# Approximate values from a learned model for known or invented materials (not simulated directly)

ML-r2SCAN gives KZnPO4 in P321 an average linear thermal expansion coefficient at 300 K of 11.6 ×10⁻⁶ K⁻¹. ML-r2SCAN predicts that As3 Nb2 in Cmcm has an average linear thermal expansion coefficient at 300 K of 9.1 ×10⁻⁶ K⁻¹. ML-r2SCAN, quasi-harmonic to first order gives Au5 Ge2 in C2/c an average linear CTE at 300 K (r2SCAN) of 18.9 ×10⁻⁶ K⁻¹. ML-r2SCAN gives ordered ZnSe₀.₈S₀.₂ in R3m an average linear thermal expansion coefficient at 300 K of 7.8 ×10⁻⁶ K⁻¹. ML-r2SCAN predicts that Cu3 Nb1 in Pm3̄m has an average linear thermal expansion coefficient at 300 K of 11.3 ×10⁻⁶ K⁻¹. ML-r2SCAN, quasi-harmonic to first order gives Bi3 O12 Sc5 in Ia3̄d an average linear CTE at 300 K (r2SCAN) of 10.9 ×10⁻⁶ K⁻¹. ML-r2SCAN, quasi-harmonic to first order gives Hg4BeS5 in I-4 an average linear CTE at 300 K (r2SCAN) of 6.4 ×10⁻⁶ K⁻¹. ML-r2SCAN, quasi-harmonic to first order predicts that Ni7 Sb1 Te1 in P4mm has an average linear CTE at 300 K (r2SCAN) of 14.7 ×10⁻⁶ K⁻¹. ML-r2SCAN predicts that Al1 Co2 Mn1 in Pcca has an average linear thermal expansion coefficient at 300 K of 10.9 ×10⁻⁶ K⁻¹. ML-r2SCAN gives Ni3 Pd1 Si8 in Pm3̄m an average linear thermal expansion coefficient at 300 K of 9.6 ×10⁻⁶ K⁻¹. ML-r2SCAN gives As1 Be1 Ga1 Te1 in Pmm2 an average linear thermal expansion coefficient at 300 K of 7.0 ×10⁻⁶ K⁻¹. ML-r2SCAN, quasi-harmonic to first order predicts that Gd2Zr2O7 in P21/c has an average linear CTE at 300 K (r2SCAN) of 4.9 ×10⁻⁶ K⁻¹.